Estimates from a network trained on simulations for known or invented materials

rhombohedral Sc14Ga2P2C4S (R-3m, no. 166) was studied in ML-DFT (PBEsol), where its formation energy per atom equals -0.85 eV atom⁻¹.